Estimates from a network trained on simulations for materials that may not exist (not first-principles results)

Compound	Symmetry	Case	Functional	Remark	Result
Zr3Sb	I-4	Sb and Zr on each other's sites, charge: 0	ML-r2SCAN meta-GGA	-	energy to exchange two nearby atoms 2.40 eV
SiS₂	P2₁/c	point defect Al_Si	ML-DD-RSH-CAM	further charges may be stable	transition level above valence band (+1/0) 0.64 eV
Gd8Nb7VO32	C2	interstitial Gd	ML-r2SCAN with HSE06 band edges	further charges may be stable	transition level above valence band (0/-1) 4.26 eV
Ba₃SrPt₂O₉	P-3m1	-	ML-r2SCAN meta-GGA	-	plasma frequency 1.22 eV
AgScPtO2S2	P4122	(210) surface	ML-r2SCAN meta-GGA	-	surface energy 0.99 J/m2
Na₂F₃	P-43n	-	ML-r2SCAN meta-GGA	-	hole mass 11.9 m_e
Mn₄BeN₄	R3	-	ML-r2SCAN meta-GGA	-	electronic permittivity by r2SCAN 16.8
CsLaPH	P4/nmm	-	ML-r2SCAN meta-GGA	-	hole mass 0.99 m_e
LiLa₃IrO₇	P6₃	-	ML-r2SCAN meta-GGA	-	energy of formation -2.82 eV/atom
a-(Bi₀.₃₉Ga₀.₃₆Al₀.₂₅)₂O₃	-	-	ML-r2SCAN+rVV10	a learned potential made the glass	formation energy -2.02 eV/atom
TiNiPtIn	F-43m	-	ML-r2SCAN meta-GGA	-	plasma frequency 3.78 eV
ZnAl2Se2S2	C2	-	ML-HSE06 hybrid DFT	-	electronic permittivity 5.10
K₂GdUSe₄	P2/m	-	ML-r2SCAN+rVV10	-	hole mass 1.89 m_e
FeTiSnO₆(100) slab	P2	-	ML-r2SCAN+U	-	ionization energy 7.43 eV
PdS₂ monolayer contacted by Os(0001)	-	-	ML-r2SCAN+rVV10	-	unrelaxed work of separation 2.79 J/m²
BGeSe3	P-31m	-	ML-r2SCAN+rVV10	-	bulk modulus 31.5 GPa
Bi₂ZnZrO₆	Pba2	-	ML-DD-r2SCANH with spin-orbit coupling	-	predicted band gap 3.85 eV
As26H32O2	P-1	-	ML-r2SCAN+rVV10	-	mean electron mass 1.67 m_e
a-Si-Ti-Na-O (cation ratio Si:Ti:Na = 65:21:14)	-	-	ML-r2SCAN meta-GGA	a learned potential made the glass	static dielectric constant 6.35
Y₃Si₅ in contact with AlP(110)	-	-	ML-r2SCAN meta-GGA	-	interface energy 0.24 J/m²
amorphous tantalum-nickel alloy (84 at.% Ta and 16 at.% Ni)	-	-	ML-r2SCAN meta-GGA	a learned potential made the glass; the modulus is about 15% above a fully relaxed glass's	Young's modulus 139 GPa
YPb on amorphous HfO2	-	-	ML-r2SCAN meta-GGA	a learned potential made the glass	unrelaxed work of separation 2.49 J/m²
MgCa(CO₃)₂(010) slab	Pmc2₁	-	ML-r2SCAN meta-GGA	-	ionization energy 6.50 eV
h-BN monolayer contacted by Ag(110)	-	-	ML-r2SCAN+rVV10	-	unrelaxed work of separation 0.39 J/m²